Throughout this document, values are a machine-learned model's estimates of what the named functional would produce, not calculations or measurements. Some random noise has been added.

Property: relaxed work of separation (cost per unit area of detaching the film, with the impurity on the more favourable face); system: the Pd(111)/rutile-type OsO2(110) interface with B at 0.40 monolayer coverage (remark: this method has passed no lab check, and failed one on pairs that react); ML-estimated r2SCAN+rVV10 value: about 2.2 J/m2.
The ML-estimated r2SCAN+rVV10 functional places the relaxed separation work (lower of the values for leaving the impurity on the film or on the substrate) for Hf-ended HfB2(0001) (aluminium diboride structure) covered first with S impurities at 3.2e14 cm⁻² and then with Ca(001) (remark: this method has passed no lab check, and failed one on pairs that react) at 1.7 J/m2.
The relaxed film-substrate work of separation for Al(111) on B-ended HfB2(0001) (aluminium diboride structure) with C at a coverage of 0.33 ML between them (remark: not checked against measurements), according to ML-estimated r2SCAN, is 2.04 J/m².
The relaxed separation energy per unit area for the interface between W(110) and V-ended A15-type V3Si(001) containing 3.4 atoms of S per square nanometre (remark: not checked against measurements), according to ML-estimated r2SCAN, is 2.4 J/m2.
System: rutile-type RuO2(110) covered first with F at 1/2 monolayer coverage and then with Ir(111) (remark: this method has passed no lab check, and failed one on pairs that react); functional: ML-estimated r2SCAN+rVV10; work of separation (relaxed, with the impurity staying on whichever surface gives the lower energy): 1.4 J/m².
For Zn(0001) on antifluorite-type Li2O(110) with Mg at 0.20 monolayer coverage trapped beneath the film (remark: not checked against measurements), the relaxed separation work at the ML-estimated r2SCAN level of theory is 1.08 J/m2.
If you need the impurity-modified work of separation for the Mo(110)-on-N-ended Ta2N(11-21) (ε-Fe2N structure) interface carrying 0.62 ML of B (remark: not checked against measurements), ML-estimated r2SCAN gives 2.57 J/m².
Using ML-estimated r2SCAN+rVV10, we find that the work of separation (relaxed, with the impurity staying on whichever surface gives the lower energy) for an overlayer of Pb(111) on MgO(110) (rock salt structure) with Cr impurities at 5.4e14 cm⁻² at the buried interface (remark: this method failed a lab check: a work of adhesion's change between two substrates) is about 1.2 J/m².
The table lists the ML-estimated r2SCAN interfacial work of separation (both surfaces relaxed, impurity retained by the one that binds it more strongly) for the Ni(111)-on-Y2SiO5(-111) (X2 oxyorthosilicate structure) interface carrying Mg at a dose of 1.1e15 cm^-2 (remark: not checked against measurements) as about 1.06 J/m2.
In ML-estimated r2SCAN+rVV10, the relaxed work of separation (impurity left on the energetically preferred surface) associated with the interface between TiN(001) and α-cristobalite-type SiO2(001) containing 6.3 O atoms per square nanometre (remark: this method failed a lab check: a work of adhesion's change between two substrates) is 2.0 J/m2.
For reference, the ML-estimated r2SCAN+rVV10 impurity-modified work of separation for a layer of Nb(110) on a substrate of N-ended ε-Fe2N-type Ta2N(-12-11) with 7.8 atoms/nm² of O sandwiched between them (remark: this method has passed no lab check, and failed one on pairs that react) is 2.4 J/m².
For a layer of Cr(110) on a substrate of anti-CdI2-type Ta2C(0001) with 4.4e14 C atoms per square centimetre sandwiched between them (remark: not checked against measurements), we find the ML-estimated r2SCAN interfacial work of separation to be 5.93 J/m².
For an interface holding C at a coverage of 0.86 ML between Sr(111) and W-ended WC(0001) (tungsten carbide structure) (remark: this method has passed no lab check, and failed one on pairs that react), ML-estimated r2SCAN+rVV10 gives the relaxed separation energy per unit area as 2.8 J/m2.
The ML-estimated r2SCAN work of separation (relaxed, with the impurity staying on whichever surface gives the lower energy) for the Pb(001)/MnP-type NiSi(011) stack with F impurities at 1.3e15 cm⁻² between the layers (remark: not checked against measurements) is 0.3 J/m2.
The ML-estimated r2SCAN value of the work of adhesion (energy per area to part the interface into relaxed surfaces, leaving the impurity where the energy is lower) for Ir(001) on CaF2(111) (fluorite structure) with B impurities at 7.9e14 cm⁻² between them (remark: not checked against measurements) is 0.5 J/m².
The ML-estimated r2SCAN+rVV10 interfacial work of separation for an interface holding F at a dose of 6.4e14 cm^-2 between In(101) and C49-type ZrSi2(001) (remark: this method has passed no lab check, and failed one on pairs that react) is 0.8 J/m².
The ML-estimated r2SCAN+rVV10 value of the work of separation for TiN(001)/Mo2C(111) (ζ-Fe2N structure) with a sheet density of 7.5e14 Si atoms per cm² between film and substrate (remark: this method has passed no lab check, and failed one on pairs that react) is about 1.5 J/m2.
